# Approximate values from a learned model for materials that may not exist (not simulated directly)

Task: estimate the ML-r2SCAN result for Zr4Pt5In in P4/mmm.
Answer: plasma frequency ωp 5.0 eV

Task: estimate the ML-r2SCAN result for LaMn4As3 in P4/mmm.
Answer: plasma frequency ωp 1.6 eV

Q: What does ML-r2SCAN give for Y2WV2 in Pnma?
A: The plasma frequency ωp is 1.8 eV.

Task: estimate the ML-r2SCAN result for Ca3Pt3Al in Cmcm.
Answer: plasma frequency ωp 3.6 eV

Task: estimate the ML-r2SCAN result for Hf4CrZn3 in P4/mmm.
Answer: plasma frequency ωp 2.7 eV

Task: estimate the ML-r2SCAN result for AgVZn4 in F-43m.
Answer: plasma frequency ωp 2.8 eV

Q: What does ML-r2SCAN give for GaPt3 in P6_3/mmc?
A: The plasma frequency ωp is 4.0 eV.

Task: estimate the ML-r2SCAN result for ScRhIn in P-62m.
Answer: plasma frequency ωp 3.2 eV